# Estimates from a network trained on simulations for real and hypothetical materials (not simulated directly)

amorphous Si83Ta11Dy6 oxide / ML-r2SCAN (remark: a learned potential made the glass) / formation energy -2.95 eV per atom